Output of a DFT surrogate for known or invented materials (not simulated directly).

We ran ML-RPBE on the (100) surface of Zr2Sb (Pnma, No. 62) and found that its adsorption energy of H by RPBE is -1.12 eV.